C8H14CaCl2N6O4 (space group P-1, triclinic), substitutional F on the O site; ML-HSE06 (remark: further charges may be stable); (0/-) charge transition level above the VBM: 2.76 eV
GaAl8As2P7 (space group P63/mmc, hexagonal), P self-interstitial; ML-r2SCAN with HSE06 band edges (remark: further charges may be stable); (0/-) charge transition level above the VBM: 0.85 eV
beta-V2Mg2O7, interstitial H atom; ML-HSE06 (remark: further charges may be stable); (0/-) charge transition level above the VBM: 4.01 eV
SnCa4Te5 (space group P-3m1, trigonal), substitutional Fe on the Ca site; ML-r2SCAN with HSE06 band edges (remark: further charges may be stable); (0/-) charge transition level above the VBM: 1.17 eV